Surrogate-model predictions

Formula & Functional & Remark & Interfacial work of separation [J/m2] \\
\hline
TaIr$_{3}$(111) [Pm$\bar{3}$m]/Cu(111) [Fm$\bar{3}$m] interface & ML-r²SCAN+rVV10 & - & 4.01 \\
Ta-ended Ta$_{2}$N(10$\bar{1}$1) with a Rh(001) overlayer & ML-r²SCAN+rVV10 & this method has passed no lab check, and failed one on pairs that react & 6.02 \\
Ni$_{3}$Sn$_{4}$(001) [C2/m]/LaInO$_{3}$(110) [Pnma] interface & ML-r²SCAN+rVV10 & this method failed a lab check: work of separation & 1.06 \\
IrO$_{2}$(110) [P4$_{2}$/mnm]/SnF$_{3}$(100) [Fm$\bar{3}$m] interface & ML-r²SCAN+rVV10 & this method failed a lab check: work of separation & 1.14 \\
Tc(10$\bar{1}$1) [P6$_{3}$/mmc]/Nb$_{2}$Se$_{3}$(10$\bar{1}$) [P2$_{1}$/m] interface & ML-r²SCAN+rVV10 & - & 2.31 \\
TiSb$_{2}$(101) [I4/mcm]/RuB$_{2}$(001) [Pmmn] interface & ML-r²SCAN+rVV10 & - & 2.73 \\
Fm-3m Pb(111) on R32 Ni3S2(10-11) & ML-r²SCAN+rVV10 & - & 1.17 \\
HoTl(111) [Pm$\bar{3}$m]/TaN(10$\bar{1}$0) [P$\bar{6}$2m] interface & ML-r²SCAN+rVV10 & - & 3.51 \\